A substitutional germanium impurity at the arsenic site (Ge_As) in CoAsP in #4 was studied in ML-HSE06 (remark: further charges may be stable), where its transition level ε(+1/0) measured from the VBM equals 0.10 eV.
amorphous Sb45Ga11S35Se9 was studied in an ML model of a learned potential, where its mass density ρm equals 4.80 g/cc.
Within ML-r2SCAN, ScCoC2 in #8 is found to have an electron-phonon resistivity at 300 K of 46.2 μΩ·cm.
the P4/nmm bismuth oxyiodide (001)/Pnma germanium selenide (001) heterojunction was studied in ML-r2SCAN+rVV10 with HSE06 band edges, where its valence band offset ΔEv (positive if lower in GeSe) equals -2.03 eV.
Within ML-r2SCAN+U+rVV10, NiMo2F8·6H2O in #14 is found to have an effective hole mass of 20.8 m0.
Within ML-r2SCAN with hybrid band edges, the ErPrO3/silicon interface (remark: a learned potential made the glass; this method failed a lab check; 4f levels left out) is found to have a conduction-band offset ΔEc (barrier for electrons) of 1.63 eV.
IrSn2O6 in #136 was studied in ML-r2SCAN, where its κL (avg., isotopically pure, 300 K, r2SCAN-BTE) equals 38 W/mK.
P63/mcm Sc5Ge3 (0001) grown on R-3m RbLaO2 (10-14) was studied in ML-r2SCAN+rVV10 (remark: this method failed a lab check), where its separation work equals 1.44 J/m2.
The (114) surface of YAsO4 in I41/a was studied in ML-r2SCAN+rVV10, where its surface energy σ equals 1.36 J/m2.
apatite-type Pb5(AsO4)3Cl was studied in ML-r2SCAN, where its shear modulus equals 25.5 GPa.
RbClO3 in #160 was studied in ML-r2SCAN, where its ε∞ equals 2.38.
Within ML-r2SCAN+rVV10, Pnma lanthanum rhodate (100) grown on Ia-3 gadolinium oxide (110) (remark: this method failed a lab check) is found to have a separation work of 1.80 J/m2.
a-Ge–Sb–Te (52 at.% Ge, 25 at.% Sb and 23 at.% Te) was studied in ML-r2SCAN with HSE06's shift (remark: a learned potential made the glass; this method failed a lab check), where its predicted Tauc gap energy ET equals 0.27 eV.
Within ML-r2SCAN, silica covered by FeNi (remark: a learned potential made the glass; this method failed a lab check) is found to have a Φm,eff of 4.28 eV.
Within ML-r2SCAN, Y4Ir13Si9 (012) in #59 is found to have an OH adsorption energy using the regularized-restored SCAN (r²SCAN) functional of -1.53 eV.
Within ML-r2SCAN, quasi-harmonic to first order, LaYPa2O8 in I41/amd is found to have a r2SCAN-calculated average linear thermal expansivity at room temperature of 9.4 ppm/K.